Estimated by a model fitted to DFT

Formula & Method & Remark & Work of separation [J/m²] \\
\hline
MnGa(001) on TaAs(103) & surrogate r²SCAN+rVV10 & - & 3.03 \\
Pa-3 ZnSe2(110) on Pnma LaYO3(001) & surrogate r²SCAN+rVV10 & - & 1.29 \\
LaNi$_2$(100) on SrO(100) & surrogate r²SCAN+rVV10 & this method failed a lab check: work of separation & 1.28 \\
Ni(111) on ErSb(100) & surrogate r²SCAN+rVV10 & - & 2.54 \\